Predictions of a model fitted to DFT for materials that may not exist.

| Compound | Symmetry | System | Functional | Remark | Result |
|---|---|---|---|---|---|
| VRu3 | #194 | (0001) facet | ML-DFT (r2SCAN) | - | surface energy 2.43 J/m² |
| Sr3Al2P4 | C2/c | C on P's site, in the growth that favours it most | ML-r2SCAN with HSE06 band edges | further charges may be stable | formation energy with Fermi level in mid gap 1.76 eV |
| SrGeTeO6 | #149 | Sb substituting for Te | ML-hybrid DFT (HSE06) | further charges may be stable | transition level above valence band (+1/0) 0.49 eV |
| CaIn2GeAs4 | #121 | - | ML-DFT (r2SCAN) | - | estimated band gap 0.45 eV |